# ML estimates for materials that may not exist (not first-principles results)

formula	symmetry	functional	enthalpy of formation [eV per atom]
Ag7Pa2NpCs2Cl22	P21	ML-r²SCAN+rVV10	-1.60
Pd2O3(SO4)	Cccm	ML-DFT-r2SCAN	-0.69
Sb2MnGa8	P4/mmm	ML-DFT-r2SCAN	0.04
GaAgTeO5	C2/c	ML-r²SCANh	-1.18
Hg17Mo12	P2/m	ML-DFT-r2SCAN	0.13
ScTaPd6	Fm-3m	ML-DFT-r2SCAN	-0.64
AuGaV3TiC2	Cmc21	ML-DFT-r2SCAN	-0.57
InTi8Gd7O32	C2/m	ML-r²SCAN+rVV10	-3.22
Sr4MgS5	Pnna	ML-r²SCAN+rVV10	-2.27
Zr6Cr3Si6Mo3Ir22	Pm	ML-DFT-r2SCAN	-0.73
VAcO4	I41md	ML-DFT-r2SCAN	-3.16
ScGe2Al5	Immm	ML-DFT-r2SCAN	-0.13